Estimated by a model fitted to DFT

Compound & Symmetry & System & Functional & Remark & (2-/3-) CTL below the CBM [eV] \\
\hline
monoclinic HfO2 & P2_1/c & (Hf(O)–Cu(i)) defect complex & ML-estimated HSE06 hybrid DFT & shallow levels aren't counted & 0.21 \\